According to ML-r²SCAN+rVV10, a (0001)-oriented Zr₂TaC₂ surface (P3̄m1, no. 164) has a surface energy γ of 1.94 J/m^2.
According to ML-r²SCAN+rVV10 with HSE06 band edges, the cubic cesium fluoride (110)/orthorhombic SrCaGe (100) interface has a valence band step from SrCaGe to CsF of -6.02 eV.
At the ML-r²SCAN+rVV10 level, aluminum phosphate (101̄2) covered by iridium (001) (remark: this method failed a lab check) shows an ideal work of separation (W_sep) of 0.91 J/m^2.
According to ML-r²SCAN and r²SCAN+rVV10, BaCu₄Se₃ (Cmcm, no. 63) has a static k value of 21.5.
According to ML-r²SCAN+rVV10, MgZn4S5 (I-4) (temperature: 300) has an isotope-pure κph at T = 300 K, averaged over directions (BTE, r2SCAN) of 21.2 W/m-K.
According to ML-r2SCAN meta-GGA, ZrNbPd6 (P4/mmm) has a predicted energy band gap of 0.00 eV.
According to ML-r²SCAN+rVV10 with HSE06 band edges, hexagonal palladium monotelluride (101̄0) deposited on monoclinic tantalum oxynitride (111̄) (remark: this method failed a lab check) has an electron barrier height of 0.88 eV.
At the ML-r2SCAN meta-GGA level, CsK3Sc12O20 (P-1) shows an effective mass of electrons of 2.37 m0.